| Compound | Symmetry | Theory | Result |
|---|---|---|---|
| monoclinic Al₂Sn₃As₂Pt₃Se₁₈ | C2/m, no. 12 | ML-G0W0 with spin-orbit coupling | predicted bandgap energy 0.98 eV |
| (100) orthorhombic Cu₂Al₂O₅ surface | Pna2₁, no. 33 | ML-r²SCAN | ionisation energy 5.61 eV |